Surrogate-model predictions for materials that may not exist

crystal	symmetry	case	theory	remark	(0/-) level relative to the valence band maximum [eV]
BaCuSeF	P4/nmm	interstitial H	ML-r²SCAN with HSE06 band edges	further charges may be stable	1.2
trigonal KAu3S2 (potassium gold sulfide)	P-3m1, No. 164	point defect N_{K}	ML-r²SCAN with HSE06 band edges	further charges may be stable	1.3
hexagonal rubidium magnesium fluoride	P6_3/mmc, No. 194	point defect S_{F}	ML-r²SCAN with HSE06 band edges	further charges may be stable	5.3
tetragonal SrBi2In2O7 (strontium bismuth indium oxide)	P4_2/mnm, No. 136	point defect N_{O}	ML-DFT-HSE06	further charges may be stable	1.1
orthorhombic ScSi3N5	P2_12_12_1, No. 19	point defect N_{Si}	ML-DD-RSH-CAM	further charges may be stable	3.5
SrSi6ON8	Imm2	O vacancy	ML-DD-RSH-CAM	further charges may be stable	5.5
monoclinic GaAl2As3 (gallium aluminum arsenide)	Cc, No. 9	point defect Ge_{As}	ML-DFT-HSE06	further charges may be stable	0.3
Cu2ZnSnS4	I-4	Sb on Sn's site	ML-r²SCAN with HSE06 band edges	further charges may be stable	1.1
monoclinic calcium metasilicate	P2_1/c, No. 14	point defect N_{O}	ML-r²SCAN with HSE06 band edges	further charges may be stable	2.8
tetragonal Cd2SnSiAs4	I-4, No. 82	point defect C_{Sn}	ML-r²SCAN+rVV10 with HSE06 band edges	further charges may be stable	0.8
tetragonal PTO	I4/m, No. 87	point defect Al_{Ti}	ML-r²SCAN with HSE06 band edges	further charges may be stable	0.7
monoclinic Cr2VSe4 (chromium vanadium selenide)	C2/m, No. 12	point defect Br_{Se}	ML-DFT-HSE06	further charges may be stable	1.3
CdZn2S3	Cc	C on S's site	ML-r²SCAN with HSE06 band edges	further charges may be stable	1.2
hexagonal actinium fluoride	P6_3/m, No. 176	point defect Hf_{Ac}	ML-DFT-HSE06	further charges may be stable	8.8
cubic InAl3As4 (indium aluminum arsenide)	P-43m, No. 215	point defect Vac_{As}	ML-r²SCAN+rVV10 with HSE06 band edges	further charges may be stable	1.3
tetragonal LaSe3 (lanthanum selenide)	P-42_1m, No. 113	point defect F_{Se}	ML-r²SCAN+rVV10 with HSE06 band edges	further charges may be stable	0.6
SrInGaAs2	P63mc	Sr vacancy	ML-r²SCAN+rVV10 with HSE06 band edges	further charges may be stable	0.0
rhombohedral magnesium sulfide	R3m, No. 160	point defect N_{S}	ML-DD-RSH-CAM	further charges may be stable	2.1
monoclinic PdTeO3	P2_1/m, No. 11	point defect P_{O}	ML-DFT-HSE06	further charges may be stable	1.3
SrCuSeF	P4/nmm	S on F's site	ML-r²SCAN with HSE06 band edges	further charges may be stable	0.1
ZnP2O6	C2/c	Li on Zn's site	ML-DFT-HSE06	further charges may be stable	0.8
orthorhombic BaSi6ON8	Imm2, No. 44	point defect Al_{Si}	ML-r²SCAN with HSE06 band edges	further charges may be stable	1.0
monoclinic Zn3Te2O9	P2_1/m, No. 11	point defect Vac_{O}	ML-r²SCAN with HSE06 band edges	further charges may be stable	2.6
tetragonal copper aluminum ditelluride	I-42d, No. 122	point defect Si_{Al}	ML-r²SCAN+rVV10 with HSE06 band edges	further charges may be stable	1.3